Surrogate-model predictions.

crystal	functional	remark	result
Si0.74Ta0.26O1.16N0.65 glass	ML-HSE06	a learned potential made the glass	estimated gap with tail states 3.28 eV
Ge12Sb18Te40Se12S18 glass (at.%)	ML-r2SCAN+D3	a learned potential made the glass	estimated gap without tail states 1.24 eV
amorphous Si42Y35Al23 oxide	ML-r2SCAN	a learned potential made the glass	estimated gap with tail states 4.61 eV
(SiO2)0.592(Ta2O5)0.211(Al2O3)0.197 glass	ML-HSE06	a learned potential made the glass	estimated gap with tail states 4.93 eV
As44Sb32S24 glass (at.%)	ML-r2SCAN+D3	a learned potential made the glass	estimated gap without tail states 1.24 eV
(SiO2)0.775(Y2O3)0.073(In2O3)0.051(SrO)0.101 glass	ML-HSE06	a learned potential made the glass	estimated gap with tail states 5.36 eV
Si0.85La0.15O1.55N0.25 glass	ML-r2SCAN	a learned potential made the glass	estimated gap with tail states 3.67 eV
Si0.52Y0.31Mg0.17O1.22N0.3 glass	ML-HSE06	a learned potential made the glass	estimated gap with tail states 4.60 eV
Si18As50Te10Se22 glass (at.%)	ML-HSE06	a learned potential made the glass	estimated gap without tail states 1.90 eV
amorphous Si84Mg10Ti6 oxide	ML-HSE06	a learned potential made the glass	estimated gap with tail states 4.70 eV
Si16As33Te51 glass (at.%)	ML-HSE06	a learned potential made the glass	estimated gap without tail states 1.56 eV
(SiO2)0.99(Al2O3)0.01 glass	ML-r2SCAN	a learned potential made the glass	estimated gap with tail states 5.25 eV
Si0.67Ta0.33O1.32N0.56 glass	ML-r2SCAN	a learned potential made the glass	estimated gap with tail states 2.45 eV
Si0.74Ta0.26O1.35N0.52 glass	ML-HSE06	a learned potential made the glass	estimated gap with tail states 3.39 eV
Si47S53 glass (at.%)	ML-HSE06	a learned potential made the glass	estimated gap without tail states 2.93 eV
Bi31Te69 glass (at.%)	ML-r2SCAN+D3	a learned potential made the glass	estimated gap without tail states 1.06 eV